Surrogate-model predictions

- wurtzite GaN (P63mc), vacancy of N next to interstitial Ga: estimated HSE06 hybrid DFT binding energy Eb (Va_N (q = +1) + Gaᵢ (q = +1) ⇌ (Va_N-Gaᵢ) (q = +2), positive = bound) 2.1 eV
- monoclinic HfO₂, Sc substituting for Hf adjacent to As substituting for O: ML-estimated HSE06 hybrid DFT binding energy Eb (As_O (q = +7) + Sc_Hf (q = -1) ⇌ (As_O-Sc_Hf) (q = +6), positive = bound) 2.25 eV